Task: estimate the ML-r2SCAN with HSE06's shift result for amorphous Ni59Ti21Ca20 oxide (remark: a learned potential made the glass; this method failed a lab check).
Answer: estimated Tauc gap 4.15 eV